crystal & symmetry & system & method & remark & result \\
\hline
amorphous Si–Zr–Ti–O (16 at.% Si, 14.7 at.% Zr, 2.7 at.% Ti and 66.7 at.% O) & - & - & ML-r2SCAN+rVV10 & a learned potential made the glass & mass density 3.69 g/cc \\
Al$_4$B$_6$O$_{15}$ & R3, No. 146 & N on the O site, at the chemical potential limit most favorable to the defect & ML-r2SCAN with HSE06 band edges & further charges may be stable & E$_{form}$ (E$_F$ at midgap) 2.42 eV \\
Ru2B3 on O-terminated diamond(110) & - & - & ML-r2SCAN with HSE06 band edges & this method failed a lab check & φ$_{Bn}$ 3.39 eV \\
amorphous GeTeSeS (atomic ratio Ge:Te:Se:S = 33:23:20:24) & - & - & ML-r2SCAN+rVV10 & a learned potential made the glass & energy of formation -0.14 eV/atom \\
CaGaGeO$_4$F & C2/c, No. 15 & T/K = 300 & ML-DFT-r2SCAN & - & isotope-pure lattice thermal conductivity (LTC) 4.9 W m⁻¹ K⁻¹ \\
Al$_{0.5}$Ga$_{0.5}$As$_{0.125}$P$_{0.875}$/AlAs$_{0.5}$P$_{0.5}$ interface, strained to Al$_{0.4375}$Ga$_{0.5625}$P (001) & - & - & ML-HSE06 + SOC & this method failed a lab check & valence band offset of Al$_{0.5}$Ga$_{0.5}$As$_{0.125}$P$_{0.875}$ with respect to AlAs$_{0.5}$P$_{0.5}$ 0.01 eV \\
amorphous Ga66In19W15 oxide & - & - & ML-r2SCAN+rVV10 & a learned potential made the glass & mass density 5.81 g/cc \\
Dy & P63/mmc & dilute Te solute & ML-DFT-r2SCAN & - & E$_{sol}$ relative to the pure solute element -1.97 eV \\
HgSe & F-43m, No. 216 & neutral Hg vacancy, under mercury-rich conditions & ML-r2SCAN+rVV10 & - & formation energy E$_f$ 1.73 eV \\
Li3N2 & R-3c & - & ML-DFT-r2SCAN & - & formation energy from the elements -0.35 eV/atom \\
amorphous Ge59Sb11Te30 & - & - & ML-r2SCAN+D3 & a learned potential made the glass & predicted band gap excluding tail states 1.04 eV \\
AlNiZn & Pnma, No. 62 & - & ML-DFT-r2SCAN & without LO-TO splitting & highest Γ-point phonon frequency 338 cm-1 \\
film of Pt(001) on ZnWO$_4$(010) & - & - & ML-r2SCAN+rVV10 with HSE06 band edges & - & φ$_{Bn}$ 1.19 eV \\
Zr$_3$As(1 1 0) & I-4, No. 82 & - & ML-DFT-r2SCAN & - & E$_{vac}$ − E$_F$ 3.21 eV \\
Pu$_2$H$_4$Se & R-3m, No. 166 & - & ML-DFT-r2SCAN & - & effective hole mass 7.0 mₑ \\
NbTi$_3$P$_2$(10-12) & P6$_3$/mmc, No. 194 & - & ML-DFT-r2SCAN & - & E$_{surf}$ 2.01 J/m² \\
monoclinic BiVO$_4$(010)/cubic GaAs(110) & - & - & ML-r2SCAN+rVV10 with HSE06 band edges & - & valence band offset of BiVO$_4$ with respect to GaAs -2.64 eV \\
Pt & P6/mmm & dilute Mg solute & ML-DFT-r2SCAN & - & E$_{sol}$ relative to the pure solute element -2.52 eV \\
Ti2SnO5 & Pbca & - & ML-DFT-r2SCAN & - & effective hole mass 1.57 mₑ \\
Ca$_4$Si$_2$O$_7$F$_2$ & P2$_1$/c, No. 14 & C on the O site & ML-r2SCAN with HSE06 band edges & further charges may be stable & transition level ε(-/0) measured from the VBM 3.51 eV \\
Sn4SeS3 & Pm & - & ML-r2SCAN+rVV10 & - & m$_e$* 0.30 mₑ \\
F-43m InAs(110) on P4/nmm SrTiN2(001), fit 2 & - & - & ML-r2SCAN+rVV10 with HSE06 band edges & - & valence band offset of InAs with respect to SrTiN$_2$ 0.00 eV \\
HfSnWSe$_6$(1 0 -1) & P2, No. 3 & - & ML-DFT-r2SCAN & - & E$_{surf}$ 0.12 J/m² \\
Si$_{0.9375}$Sn$_{0.0625}$/Si$_{0.59375}$Ge$_{0.40625}$ interface, strained to Si$_{0.75}$Ge$_{0.25}$ (001) & - & - & ML-HSE06 + SOC & this method failed a lab check & valence band offset of Si$_{0.9375}$Sn$_{0.0625}$ with respect to Si$_{0.59375}$Ge$_{0.40625}$ -0.16 eV \\